compound & symmetry & case & method & remark & result \\
\hline
Y$_{0.41}$B$_{0.31}$Ti$_{0.2}$W$_{0.08}$O$_{1.594}$N$_{0.084}$ glass & - & - & ML-r²SCAN with HSE06's shift & a learned potential made the glass; this method failed a lab check & estimated Tauc gap 4.1 eV \\
Gd4AlCo4Rh3 & Imm2 & - & ML-r²SCAN & - & Drude plasma frequency 2.4 eV \\
La1 Pt4 Si12(100) surface & Im-3 & - & ML-r²SCAN & - & surface energy γ 1.2 J/m2 \\
Al$_2$O$_3$ with a CrTa overlayer & - & - & ML-r²SCAN & a learned potential made the glass; this method failed a lab check & effective work function (EWF) 3.9 eV \\
amorphous lanthanum tantalum tellurium zirconium oxide (Ta/(La+Ta+Te+Zr) = 0.29, Te/(La+Ta+Te+Zr) = 0.05, Zr/(La+Ta+Te+Zr) = 0.04) & - & - & ML-r²SCAN & a learned potential made the glass & static dielectric constant ε$_0$ 23 \\
Li2Ba2US5 & C2/m & Ba and U on each other's sites, charge: 0 & ML-r²SCAN+rVV10 & - & antisite pair formation energy (nearby sites) 2.6 eV \\
Na2 O5 Si2 & I4$_1$ & - & ML-r²SCAN+U, with HSE06's ε∞ & - & static dielectric constant ε$_0$ 4.8 \\
Nd$_3$Ga$_5$O$_{12}$ garnet & - & Nd vacancy hopping, ion charge: 3, path: the easiest & ML-HSE06 on a learned potential's paths & - & migration barrier E$_m$ 2.8 eV \\
As2 Be3 Mg3 Sb6 Si3 & I-42d & - & ML-r²SCAN+rVV10 & - & electron effective mass m* 0.4 m_e \\
rhombohedral Y$_6$WO$_{12}$(01-12) covered by β-TeO$_3$(01-12) & - & - & ML-r²SCAN+rVV10 with HSE06 band edges & - & valence band offset ΔE$_v$ (positive if lower in Y$_6$WO$_{12}$) -1.4 eV \\
C$_5$H$_4$N$_2$O$_5$Pb(100) surface & P2$_1$/c & - & ML-r²SCAN & - & ionization potential (IP) 6.1 eV \\
BaMg2Ni & Cmcm & - & ML-r²SCAN & - & bulk modulus K 31 GPa \\
Bi$_2$Se$_3$ monolayer on a Pt$_3$Sn(111) electrode & - & - & ML-r²SCAN+rVV10 & - & unrelaxed work of adhesion 0.8 J/m2 \\
C6 Cs2 Li1 N9(10-10) surface & P6$_3$/m & from the bulk band edges & ML-r²SCAN & - & ionization potential (IP) 5.9 eV \\
Gd3 N1 O5 Zr1(010) surface & Cmc2$_1$ & - & ML-r²SCAN & - & surface energy γ 1.2 J/m2 \\
Co3 Fe4 Ir1 & P4/mmm & - & ML-r²SCAN & - & estimated band gap E$_g$ 0.0 eV \\
Hf$_2$Cu/GaAs(001) Schottky junction & - & - & ML-r²SCAN & - & interfacial energy -0.1 J/m2 \\
tetragonal InBi(001) on top of tetragonal ZnSnAs$_2$(100) & - & - & ML-r²SCAN+rVV10 & this method failed a lab check & work of separation (WoS) 0.5 J/m2 \\
amorphous Ag14Se71Te15 & - & - & ML-r²SCAN+rVV10 & a learned potential made the glass & mass density ρ$_m$ 5.4 g/cm3 \\
amorphous SiO$_2$/HfO$_2$ gate stack with 3.6×10¹⁴ cations/cm² in its GaO_x dipole layer & - & - & ML-r²SCAN & a learned potential made the glass; this method failed a lab check; the HfO2 is largely crystalline & threshold voltage shift ΔV$_{th}$ 0.13 V \\
ordered Al$_{0.5}$In$_{0.5}$Te$_{0.5}$Se$_{0.5}$ & Pmn2$_1$ & - & ML-HSE06 & - & estimated band gap E$_g$ 1.3 eV \\
Ac4 O9 Rh2 & C2/m & - & ML-r²SCAN & - & average lattice thermal conductivity κ$_L$ at 300 K without isotope scattering (Boltzmann transport equation, r2SCAN) 3.2 W m⁻¹ K⁻¹ \\
Te solute in Cu at 850 K & - & - & ML-r²SCAN & - & free energy of grain boundary segregation -0.9 eV \\
Ag3 As1(101) surface & I4/mmm & - & an ML model of the study of adsorption in HSE06 (starting from r²SCAN's structures) & - & adsorption energy E$_{ads}$ of S at the HSE06 level -0.1 eV \\